| Formula | Symmetry | Case | Theory | Ionization energy [eV] |
|---|---|---|---|---|
| In7GeTcO8 | #216 | (110)-oriented surface, from the bulk band edges | ML-DFT-HSE06 | 4.89 |